Surrogate-model predictions for possibly hypothetical materials (not first-principles results).

When amorphous S16Te84 is calculated with an ML model of a learned potential, the density (d) is 5.49 g/cm³. When Mo(110) on Ca-ended CaTiO3(010) (orthorhombic perovskite structure) is calculated with ML-r2SCAN+rVV10 with HSE06 band edges, the electron Schottky barrier is 0.35 eV. We ran ML-r2SCAN+rVV10 with HSE06 band edges on BiScO3(010) (Cc) on MoS2(0001) (R3m) and found that its E_v(BiScO3) - E_v(MoS2) is -1.30 eV. We ran ML-HSE on a (02-21)-oriented Al7Te10 surface [R32] (from the bulk band edges) and found that its ionization potential is 5.72 eV. We ran ML-r²SCAN on Dy9Pu6Cu5Ni15 [Amm2] and found that its E_f is -0.31 eV per atom. When Ba2Co(TeO3)3 [P-1] is calculated with ML-r2SCAN+U, the rigidity modulus is 19.5 GPa. We ran ML-r²SCAN on GeCaOsO6 [P312] and found that its conduction-band effective mass is 3.9 m0. We ran ML-r²SCAN on a dilute Si impurity in Al [P6_3/mmc] and found that its enthalpy of dissolution of the solute from its elemental form is 0.67 eV. We ran ML-HSE06 on a learned potential's paths on Ca hopping between interstitial positions in Ca2CoGe2O7 [P-42_1m] (ion charge: 2, path: the easiest) and found that its E_mig is 0.54 eV. We ran ML-r2SCAN+rVV10 on Bi2Mg8Te5 [I-4m2] (remark: without LO-TO splitting) and found that its top zone-centre optical mode is 309 cm⁻¹. When a (110)-oriented Fr2KLuCl6 surface [Fm-3m] is calculated with ML-r2SCAN+rVV10, the ionization potential is 6.88 eV. When a (10-10)-oriented La2MgCu3 surface [P-3m1] is calculated with ML-RPBE, the N adsorption energy (RPBE) is -1.57 eV. When BaNi2O2 [I41/amd] is calculated with ML-HSE, the predicted band gap is 2.10 eV. We ran ML-r2SCAN+rVV10 on TmTl(110) (Pm-3m) on Sr2In2O5(100) (Ima2) (remark: this method failed a lab check) and found that its interfacial work of separation is 3.38 J m-2. When the (31-1) surface of FeNi3Rh2 [C2/m] is calculated with ML-r2SCAN+rVV10, the γ_surf is 2.47 J m-2. When monolayer PtS2 on PdTe2 is calculated with ML-r2SCAN+rVV10 with HSE06 band edges (remark: this method failed a lab check), the electron Schottky barrier is 0.74 eV. When Ti2Nb2Ir [I4/mmm] is calculated with ML-r²SCAN, the bulk elastic modulus is 182 GPa. We ran ML-r2SCAN+rVV10 on a neutral Cs vacancy in Cs3LaHo2BeTe7 [I4/m] (Cs-rich) and found that its formation enthalpy is 3.41 eV. When La3Pd3Au2 [C2/m] is calculated with ML-r²SCAN, the plasma frequency ω_p is 3.11 eV. When Al0.5Ga0.5As0.9375Sb0.0625/In0.5Al0.5As0.75Sb0.25 on InAs(001) is calculated with ML-HSE06+SOC (remark: this method failed a lab check), the E_c(In0.5Al0.5As0.75Sb0.25) - E_c(Al0.5Ga0.5As0.9375Sb0.0625) is 0.01 eV. We ran ML-r²SCAN on TbPdSbO6 [P312] (at 300 K) and found that its lattice thermal conductivity without isotope scattering is 12.8 W m⁻¹ K⁻¹. When La22H13F [P21] is calculated with ML-r2SCAN+rVV10, the E_f is -0.50 eV per atom. When C14H12N6O6Zn [P2_1/c] is calculated with ML-r2SCAN+rVV10, the E_f is -0.32 eV per atom. When Ti on Al's site in Al2Ti2O7 [C2/m] is calculated with ML-HSE (remark: further charges may be stable), the (+/0) donor level above the valence band is 3.83 eV.